Estimated by a model fitted to DFT

{"compound": "cubic Sc2O3", "space_group": "Ia-3", "system": "F on O's site next to Re on Sc's site", "method": "estimated HSE06 hybrid DFT", "pairing energy for neutral pair from neutral constituents (positive = bound) [eV]": 0.74}